ML estimates for materials that may not exist.

Within ML-HSE06 + SOC, GaAs0.6875P0.3125/AlP on AlAs0.75Sb0.25(001) (remark: this method failed a lab check) is found to have a valence band offset E_v(GaAs0.6875P0.3125) − E_v(AlP) of 0.77 eV.